Crystal, Space group, System, Functional, Result
Cd₂HfGa₉, "P4/mmm, tetragonal", -, ML-r²SCAN, Drude plasma energy ħΩ_p 6.59 eV
C16H11BrO, Pc, -, ML-r²SCAN+U, E_f -0.03 eV/atom
barium zincate, "R3̄m, rhombohedral", (101̄4) slab, ML-r²SCAN+U, IP 4.27 eV
amorphous Ga₀.₃₃Si₀.₁₄S₀.₅₃, -, -, an ML model of a learned potential, density ρ 2.98 g/cm3